Calculated results with some random noise added

Crystal, Space group, Case, Method, Remark, Result
HfZrO4, Pc, "C in place of one O atom paired with Sc in place of one Hf atom, an ordered alloy", approximate HSE06, -, defect-pair binding energy for C_O(-2) + Sc_Hf(-1) → C_O–Sc_Hf(-3) -0.87 eV
wurtzite GaN, P63mc, O on N's site next to interstitial N, approximate HSE06, the host may rearrange around O_N–N_i(+1), stabilization energy of the pair in O_N(+1) + N_i(0) → O_N–N_i(+1) 0.19 eV
monoclinic HfO2, -, Sr occupying one Hf site immediately neighbouring substitutional Zr on the Hf site, approximate HSE06, -, binding energy (positive if they attract) (Sr_Hf(-1) + Zr_Hf(0) → Sr_Hf–Zr_Hf(-1)) 0.68 eV
monoclinic ZrO2, -, nearest-neighbour configuration of La on the Zr sublattice and one Ga atom in place of a host Zr atom, approximate HSE06, -, complex binding energy for total charge -2 0.07 eV
bulk 2H-WSe2, -, oxygen on the selenium site paired with a phosphorus atom occupying a selenium site, approximate HSE06, -, binding energy when E_F lies at mid-gap 0.16 eV
molybdenite (MoS2), P63/mmc, N_S-O_S complex, approximate HSE06, -, binding energy (positive if they attract) (Fermi level at the conduction band's bottom) 0.14 eV
zinc-blende InP, -, complex of a nitrogen atom occupying a phosphorus site and silicon in place of one indium atom, approximate HSE06, -, reaction energy gain for N_P(0) + Si_In(+1) → N_P–Si_In(+1) 0.07 eV
Si-I, -, complex of In at a Si site and Sn on the Si site, approximate HSE06, -, E_B (neutral) 0.08 eV
α-Al2O3, R-3c, F on O's site next to Zr on Al's site, approximate HSE06, -, charge-neutral pair binding energy 1.4 eV
zinc-blende GaAs, -, nearest-neighbor pair of substitutional silicon on the gallium sublattice and silicon replacing an arsenic atom, approximate HSE06, -, binding energy of the neutral pair 2.34 eV
germanium, -, vacancy on the germanium site beside substitutional indium on the germanium sublattice, approximate HSE06, -, binding energy (positive if they attract) (Fermi level at the conduction band's bottom) 1.02 eV
rutile GeO2, P42/mnm, single F atom replacing O directly beside a single O vacancy, approximate HSE06, -, complex binding energy for total charge 0 0.57 eV
B1 MgO, -, empty Mg lattice site and a vacancy on the Mg sublattice on neighbouring sites, approximate HSE06, v_Mg–v_Mg(0) can rearrange into a lower defect; the host may rearrange around v_Mg–v_Mg(0), neutral complex dissociation energy 1.42 eV
rutile SnO2, -, nearest-neighbor pair of a hydrogen interstitial and a vacancy on the tin site, approximate HSE06, v_Sn–H_i(+1) can rearrange into a lower defect; the host may rearrange around v_Sn–H_i(+1); v_Sn–H_i can rearrange into a lower defect; v_Sn(0) can rearrange into a lower defect; the host may rearrange around v_Sn(0); v_Sn can rearrange into a lower defect, binding energy (positive if they attract) (v_Sn(0) + H_i(+1) → v_Sn–H_i(+1)) 1.64 eV
rhombohedral LaAlO3, -, first-neighbour pair formed by an extra H atom between lattice sites and the Mg-on-Al substitution, approximate HSE06, -, binding energy associated with Mg_Al(0) + H_i(+1) → Mg_Al–H_i(+1) 0.64 eV
α-quartz SiO2, -, one Hf atom in place of a host Si atom immediately neighbouring one Mg atom in place of a host Si atom, approximate HSE06, the host may rearrange around Hf_Si–Mg_Si(0); the host may rearrange around Mg_Si(0), binding energy of the pair in charge state 0 1.88 eV